Estimates for ideal, clean interfaces

film of R-3m Bi₂Te₂S(0001) on Pnma GeS(001); estimated r²SCAN+rVV10; work of separation (WoS): 0.2 J m⁻²
film of P-3m1 PtSe₂(0001) on I4/mmm Ca₄Bi₂O(001); estimated r²SCAN+rVV10 (remark: this method failed a lab check: work of separation); work of separation (WoS): 0.7 J m⁻²
film of P-3m1 Ge₂Sb₂Te₅(0001) on P6₃/mmc SrCuAs(11-20); estimated r²SCAN+rVV10; work of separation (WoS): 0.7 J m⁻²
Pbcn W2C(101) on I41/amd TbPO4(100); estimated r²SCAN+rVV10 (remark: this method failed a lab check: work of separation); work of separation (WoS): 1.7 J m⁻²
Pm-3m YZn(100) on Fm-3m Au(110); estimated r²SCAN+rVV10; work of separation (WoS): 3.8 J m⁻²
film of I-42d MgGeP₂(001) on R-3 Ba₂BiSbO₆(11-20); estimated r²SCAN+rVV10; work of separation (WoS): 1.1 J m⁻²
film of R-3m NaYS₂(10-14) on Cmc2₁ BaMgF₄(010); estimated r²SCAN+rVV10; work of separation (WoS): 0.8 J m⁻²
film of F-43m CuBr(110) on Fm-3m Li₃Sb(110); estimated r²SCAN+rVV10; work of separation (WoS): 0.8 J m⁻²
film of Pm-3m NiAl(111) on Fm-3m AcH₂(111); estimated r²SCAN+rVV10; work of separation (WoS): 2.9 J m⁻²
P6/mmm LaZn5(0001) on Pnma BaCl2(001); estimated r²SCAN+rVV10 (remark: this method failed a lab check: work of separation); work of separation (WoS): 0.6 J m⁻²
film of P6₃/m Nb₃S₄(11-20) on R-3m NaN₃(01-12); estimated r²SCAN+rVV10 (remark: this method failed a lab check: work of separation); work of separation (WoS): 0.5 J m⁻²
film of Pm-3n Nb₃Au(111) on C2/m TaTe₂(20-1); estimated r²SCAN+rVV10; work of separation (WoS): 2.3 J m⁻²
film of P6₃/mmc Ti(0001) on F-43m TiNiSn(110); estimated r²SCAN+rVV10 (remark: this method failed a lab check: work of separation); work of separation (WoS): 3.9 J m⁻²
film of Fm-3m LaS(100) on Fm-3m Cu(110); estimated r²SCAN+rVV10; work of separation (WoS): 1.7 J m⁻²
I4/mcm W5Si3(100) on Pca21 HfO2(100); estimated r²SCAN+rVV10 (remark: this method failed a lab check: work of separation); work of separation (WoS): 1.9 J m⁻²
film of I4/mcm Mo₅Si₃(101) on C2/m NbSb₂(10-1); estimated r²SCAN+rVV10; work of separation (WoS): 2.3 J m⁻²